ML-r2SCAN with HSE06 band edges predicts that a TaCr2/cadmium sulfide (0001) Schottky junction (remark: this method failed a lab check) has an n-SBH of -0.13 eV.
ML-r2SCAN with HSE06 band edges gives a TaIr/H-terminated diamond (110) Schottky junction (remark: this method failed a lab check) an n-SBH of 4.76 eV.
ML-r2SCAN with HSE06 band edges predicts that Zr2Ag on diamond(001) (remark: this method failed a lab check) has an n-SBH of 4.00 eV.
ML-r2SCAN with HSE06 band edges gives a TiZn2/indium phosphide (001) Schottky junction (remark: this method failed a lab check) an n-SBH of 0.28 eV.
ML-r2SCAN with HSE06 band edges predicts that a TiPt8/zinc oxide (10-10) Schottky junction (remark: this method failed a lab check) has an n-SBH of -0.03 eV.
ML-r2SCAN with HSE06 band edges gives a vanadium disilicide/β-Ga2O3 (100) Schottky junction (remark: this method failed a lab check) an n-SBH of 0.30 eV.
ML-r2SCAN with HSE06 band edges predicts that a ZrNi2Ga/zinc telluride (001) Schottky junction (remark: this method failed a lab check) has an n-SBH of 1.07 eV.
ML-r2SCAN with HSE06 band edges predicts that a VCoSi/silicon (110) Schottky junction (remark: this method failed a lab check) has an n-SBH of 0.51 eV.
ML-r2SCAN with HSE06 band edges predicts that Ni2Sc on Si(001) (remark: this method failed a lab check) has an n-SBH of 0.30 eV.
ML-r2SCAN with HSE06 band edges gives a diyttrium carbide/6H-SiC (000-1) Schottky junction (remark: this method failed a lab check) an n-SBH of 2.20 eV.
ML-r2SCAN with HSE06 band edges predicts that a CaAg/silicon (111) Schottky junction (remark: this method failed a lab check) has an n-SBH of 0.43 eV.
ML-r2SCAN with HSE06 band edges gives an YZn/diamond (111) Schottky junction (remark: this method failed a lab check) an n-SBH of 4.21 eV.
ML-r2SCAN with HSE06 band edges gives an erbium antimonide/cadmium sulfide (0001) Schottky junction (remark: this method failed a lab check; 4f levels left out) an n-SBH of -0.18 eV.
ML-r2SCAN with HSE06 band edges predicts that IrSn2 on 3C-SiC(110) (remark: this method failed a lab check) has an n-SBH of 0.73 eV.
ML-r2SCAN with HSE06 band edges gives a Hf2Pd/α-Ga2O3 (0001) Schottky junction (remark: this method failed a lab check) an n-SBH of -0.05 eV.
ML-r2SCAN with HSE06 band edges predicts that a vanadium aluminum carbide/β-Ga2O3 (010) Schottky junction (remark: this method failed a lab check) has an n-SBH of 0.18 eV.
ML-r2SCAN with HSE06 band edges predicts that a PtZn/silicon (110) Schottky junction, with Ti segregated at the interface (remark: this method failed a lab check) has an n-SBH of 0.56 eV.
ML-r2SCAN with HSE06 band edges gives a V3B2/AlGaAs2 (110) Schottky junction (remark: this method failed a lab check) an n-SBH of 0.72 eV.
ML-r2SCAN with HSE06 band edges predicts that a HfPt3/c-BN (110) Schottky junction (remark: this method failed a lab check) has an n-SBH of 2.94 eV.
ML-r2SCAN with HSE06 band edges predicts that Ni2B on AlGaSb2(110) (remark: this method failed a lab check) has an n-SBH of 0.37 eV.
ML-r2SCAN with HSE06 band edges gives an YIr/silicon (001) Schottky junction, with Ir segregated at the interface (remark: this method failed a lab check) an n-SBH of 0.32 eV.
ML-r2SCAN with HSE06 band edges predicts that a Lu5Si3/germanium (110) Schottky junction (remark: this method failed a lab check) has an n-SBH of 0.47 eV.
ML-r2SCAN with HSE06 band edges gives an AuCu/O-terminated diamond (001) Schottky junction (remark: this method failed a lab check) an n-SBH of 2.81 eV.
ML-r2SCAN with HSE06 band edges gives a TiRe/diamond (001) Schottky junction (remark: this method failed a lab check) an n-SBH of 4.09 eV.
ML-r2SCAN with HSE06 band edges gives a HfW2/4H-SiC (0001) Schottky junction (remark: this method failed a lab check) an n-SBH of 1.12 eV.
ML-r2SCAN with HSE06 band edges gives a rhenium monosilicide/F-terminated diamond (001) Schottky junction (remark: this method failed a lab check) an n-SBH of 1.65 eV.
ML-r2SCAN with HSE06 band edges predicts that a Rh2Sn/Ga2AsP (110) Schottky junction (remark: this method failed a lab check) has an n-SBH of 1.11 eV.
ML-r2SCAN with HSE06 band edges predicts that a TiFe2Ga/H-terminated diamond (001) Schottky junction (remark: this method failed a lab check) has an n-SBH of 4.85 eV.
ML-r2SCAN with HSE06 band edges gives a Nb5Te4/aluminum nitride (0001) Schottky junction (remark: this method failed a lab check) an n-SBH of 1.74 eV.
ML-r2SCAN with HSE06 band edges gives a MgY/germanium (001) Schottky junction (remark: this method failed a lab check) an n-SBH of 0.28 eV.
ML-r2SCAN with HSE06 band edges gives a PdGa/F-terminated diamond (110) Schottky junction (remark: this method failed a lab check) an n-SBH of 0.80 eV.
ML-r2SCAN with HSE06 band edges gives TaRu on diamond(111) (remark: this method failed a lab check) an n-SBH of 4.18 eV.